Every entry in this file is a machine-learned estimate of what the listed functional would return, not a calculated or measured result. Some random noise has been added.

Density functional theory with estimated HSE06 hybrid DFT puts the pair binding energy (neutral defects, positive means attraction) for a defect pair of a vacant oxygen site and a gold-on-aluminum substitution (Va_O–Au_Al) in corundum (Al₂O₃) at 7.22 eV.
The estimated HSE06 hybrid DFT prediction for the pairing energy (neutral pair from neutral constituents, positive means attraction) of Co at an interstitial site complexed with W on a lattice site in diamond-cubic germanium is about 1.53 eV.
The estimated r2SCAN+rVV10 prediction for the relaxed work of adhesion of the interface between CuPd (110) and VN (001) containing O at 11.9 atoms per nm² (remark: this method has passed no lab check, and failed one on pairs that react) is 0.9 J/m2.
Based on estimated r2SCAN meta-GGA, the segregation energy (dopant energy at the best interface site minus that inside the semiconductor) for an interstitial N atom sitting between the a-Mg<sub>0.8</sub>Al<sub>0.2</sub>O<sub>1.1</sub> film and the Si (001) surface (remark: an idealized interface; a learned potential made the glass) is estimated at -0.95 eV.
